Surrogate-model predictions

hexagonal WC(11-20) on top of tetragonal BaTe<sub>2</sub>(112) / estimated r2SCAN+rVV10 (remark: this method failed a lab check: work of separation) / work of separation: 1.8 J/m²
Mg(0001) coating on NbC(110) / estimated r2SCAN+rVV10 (remark: this method has passed no lab check, and failed one on pairs that react) / work of separation: 2.8 J/m²
B2 LiTl(110) on top of C15 PrPt<sub>2</sub>(110) / estimated r2SCAN+rVV10 / work of separation: 2.1 J/m²
Fm-3m Pt(111) on P-62m Pd2Si(0001) / estimated r2SCAN+rVV10 / work of separation: 3.7 J/m²
InSe(0001) [P6<sub>3</sub>/mmc] on top of tetragonal NbO<sub>2</sub>(100) / estimated r2SCAN+rVV10 / work of separation: 0.3 J/m²
Co(0001) coating on Al-ended Ta<sub>2</sub>AlC(0001) / estimated r2SCAN+rVV10 (remark: this method has passed no lab check, and failed one on pairs that react) / work of separation: 3.9 J/m²
R-3 Mo3Te4(10-11) on Pm-3n Mo3Ga(100) / estimated r2SCAN+rVV10 / work of separation: 2.5 J/m²
face-centered cubic Ag(110) on top of trigonal BeF<sub>2</sub>(10-10) / estimated r2SCAN+rVV10 (remark: this method failed a lab check: work of separation) / work of separation: 0.5 J/m²
F-43m InAs(100) on F-43m SiC(100) / estimated r2SCAN+rVV10 / work of separation: 3.4 J/m²
Pm-3m YPt3(110) on Pa-3 PtAs2(100) / estimated r2SCAN+rVV10 (remark: this method failed a lab check: work of separation) / work of separation: 3 J/m²
Ru(0001) coating on YB-ended YB<sub>2</sub>(11−21) / estimated r2SCAN+rVV10 (remark: this method has passed no lab check, and failed one on pairs that react) / work of separation: 4.4 J/m²
Sc(0001) on NiSi2(111) (fluorite structure) / estimated r2SCAN+rVV10 (remark: this method has passed no lab check, and failed one on pairs that react) / work of separation: 3.4 J/m²
Pna21 ZnSiN2(010) on R-3m Sb2Te3(0001) / estimated r2SCAN+rVV10 / work of separation: 0.5 J/m²
CuAu-type NbIr(101) on top of TiO<sub>2</sub>(110) [P4<sub>2</sub>/mnm] / estimated r2SCAN+rVV10 (remark: this method failed a lab check: work of separation) / work of separation: 2.3 J/m²
Pm-3m LaPb3(100) on P21/m NbSe3(001) / estimated r2SCAN+rVV10 / work of separation: 1.5 J/m²
cubic BP(110) on top of cubic perovskite RbCaF<sub>3</sub>(110) / estimated r2SCAN+rVV10 / work of separation: 1 J/m²
Imma BaAg2(112) on P4/nmm TaMoN(001) / estimated r2SCAN+rVV10 / work of separation: 1.2 J/m²
monoclinic TiO(001) on top of cubic Co<sub>2</sub>MnSi(211) / estimated r2SCAN+rVV10 / work of separation: 3 J/m²
cubic VH<sub>2</sub>(110) on top of Cu3Au-type VIr<sub>3</sub>(100) / estimated r2SCAN+rVV10 / work of separation: 4.3 J/m²
hexagonal MoTe<sub>2</sub>(0001) on top of rhombohedral GeSb<sub>2</sub>Te<sub>4</sub>(0001) / estimated r2SCAN+rVV10 / work of separation: 0.3 J/m²
tetragonal Hf<sub>2</sub>Ge(101) on top of tetragonal Ba<sub>3</sub>In<sub>2</sub>O<sub>6</sub>(001) / estimated r2SCAN+rVV10 (remark: this method failed a lab check: work of separation) / work of separation: 2 J/m²
sulvanite-type Cu<sub>3</sub>VSe<sub>4</sub>(110) on top of orthorhombic perovskite YScO<sub>3</sub>(100) / estimated r2SCAN+rVV10 / work of separation: 1.1 J/m²
tetragonal NbRu(101) on top of rhombohedral PdCoO<sub>2</sub>(0001) / estimated r2SCAN+rVV10 / work of separation: 5.6 J/m²
Sr(111) coating on ZrSi<sub>2</sub>(001) / estimated r2SCAN+rVV10 (remark: this method has passed no lab check, and failed one on pairs that react) / work of separation: 1.6 J/m²
Fe2P-type Pd<sub>2</sub>Si(11-21) on top of delafossite PtCoO<sub>2</sub>(0001) / estimated r2SCAN+rVV10 / work of separation: 5.1 J/m²
P63/mmc Ru(10-10) on Pnnm RuAs2(001) / estimated r2SCAN+rVV10 (remark: this method failed a lab check: work of separation) / work of separation: 3.6 J/m²
hexagonal YSi<sub>2</sub>(10-10) on top of MoSi2-type OsAl<sub>2</sub>(101) / estimated r2SCAN+rVV10 (remark: this method failed a lab check: work of separation) / work of separation: 3 J/m²
Rh(111) coating on LiGaO<sub>2</sub>(100) / estimated r2SCAN+rVV10 (remark: this method failed a lab check: a work of adhesion's change between two substrates) / work of separation: 2.1 J/m²
P-6m2 WC(10-10) on Fm-3m GeTe(110) / estimated r2SCAN+rVV10 (remark: this method failed a lab check: work of separation) / work of separation: 1.3 J/m²
P4/nmm TaMoN(001) on P4/mmm TiAlN2(110) [rock salt (100)] / estimated r2SCAN+rVV10 / work of separation: 3 J/m²
monoclinic HfS<sub>3</sub>(001) on top of tetragonal CuBSe<sub>2</sub>(101) / estimated r2SCAN+rVV10 / work of separation: 0.4 J/m²
hexagonal BaAg<sub>5</sub>(0001) on top of tetragonal TaP(101) / estimated r2SCAN+rVV10 / work of separation: 2 J/m²